Crystal	Space group	Case	Method	Remark	Result
SrHI homobilayer	-	-	ML-r²SCAN+rVV10	this method failed a lab check	separation work 0.25 J m⁻²
RbBi3O5	P212121	(110) surface, from the bulk band edges	ML-r²SCAN	-	ionization potential 4.9 eV
HgTl2Cl8	I41/amd, #141	-	ML-HSE06	-	estimated band-gap energy 2.4 eV
In3Ca2Nd3	P-62m, #189	-	ML-r²SCAN+rVV10	-	bulk modulus 43 GPa
stack with a mixed oxide of barium (50%) and scandium (50%) between amorphous SiO2 and amorphous HfO2 at a coverage of 10.9×10¹⁴ cations/cm²	-	-	ML-r²SCAN	a learned potential made the glass; this method failed a lab check; the HfO2 is largely crystalline	threshold voltage shift -0.87 V
SmNaSe2	R-3m, #166	palladium dopant on a samarium site, at the chemical potential limit most favorable to the defect	ML-r²SCAN+rVV10 with HSE06 band edges	further charges may be stable	midgap formation energy 1.1 eV
K(O2)2Cl	Cm	-	ML-r²SCAN	-	formation enthalpy -0.5 eV per atom
Mo2B on ZnO(000-1)	-	-	ML-r²SCAN	-	specific interface energy γi 0.9 J m⁻²
P63/mcm Nb5N6(10-10) on P-4m2 AlGaAs2(100) [zincblende (110)]	-	-	ML-r²SCAN+rVV10 with HSE06 band edges	this method failed a lab check	electron barrier height 0.9 eV
ordered Hg0.5Zn0.5BeS2 (211)	I-42m, #121	-	ML-r²SCAN	-	γ_surf 0.5 J m⁻²
Ag3Sn(001) [Pmmn]/RuS2(100) [Pa-3] interface	-	-	ML-r²SCAN+rVV10	this method failed a lab check	interface separation energy 1.2 J m⁻²
Cr2InNa3S6 (20-1)	C2/m, #12	-	ML-r²SCAN+rVV10	-	ionization potential 4.7 eV